ML-r2SCAN+rVV10 predicts that InBF₆ [R3̄] has a bulk modulus B of 29.4 GPa.

ML-r2SCAN meta-GGA gives Ti₂BaO₄ [P3₁21] a bulk modulus B of 126 GPa.

ML-r2SCAN+rVV10 predicts that Bi₂TbSr₂IO₈ [P1̄] has a bulk modulus B of 78 GPa.

ML-r2SCAN+rVV10 predicts that Ga₂ZnSe₂S₂ [P1] has a bulk modulus B of 49.7 GPa.

ML-DFT (PBEsol) gives PtCa₂ [Pnma] a bulk modulus B of 46.3 GPa.

ML-r2SCAN meta-GGA predicts that CuAl2SnSiAs5 [P1] has a bulk modulus B of 74 GPa.

ML-r2SCAN meta-GGA predicts that Rh₂CaSiAs [I4̄2d] has a bulk modulus B of 132 GPa.

ML-r2SCAN meta-GGA gives PtCoCa₂Cl [P4/mmm] a bulk modulus B of 57 GPa.